# Surrogate-model predictions for possibly hypothetical materials (not simulated directly)

ML-HSE06 hybrid DFT run on antimony(III) oxyfluoride (SbOF) (#14), (100) surface, from the bulk band edges finished: VBM depth below vacuum = 6.6 eV
ML-r2SCAN meta-GGA run on RbAlO2 (I-42m), (110) surface, from the bulk band edges finished: VBM depth below vacuum = 4.9 eV
ML-r2SCAN+rVV10 run on Rb3CaPdO3 (#11), (21-1) surface, from the bulk band edges finished: VBM depth below vacuum = 2.2 eV
ML-HSE06 hybrid DFT run on gallium vanadate (GaVO4) (#20), (100) surface, from the bulk band edges finished: VBM depth below vacuum = 9.4 eV
ML-HSE06 hybrid DFT run on Ga2SnSe4 (#66), (130) surface, from the bulk band edges finished: VBM depth below vacuum = 5.9 eV
ML-HSE06 hybrid DFT run on BePt4S5 (#119), (116) surface, from the bulk band edges finished: VBM depth below vacuum = 6.2 eV
ML-HSE06 hybrid DFT run on ScAs3S6 (#173), (11-20) surface, from the bulk band edges finished: VBM depth below vacuum = 6.3 eV
ML-r2SCAN+U run on rubidium indium molybdate (RbInMo2O8) (#164), (10-13) surface, from the bulk band edges finished: VBM depth below vacuum = 8.3 eV